# Neural-network predictions for real and hypothetical materials

ML-r2SCAN meta-GGA gives TmYO2BrCl (P3m1) a formation energy from the elements of -3.37 eV atom⁻¹.
ML-r2SCAN+D3 predicts that non-crystalline Se-As-Ge (15 at.% As and 8 at.% Ge, balance Se) (remark: a learned potential made the glass) has a predicted band gap excluding tail states of 1.69 eV.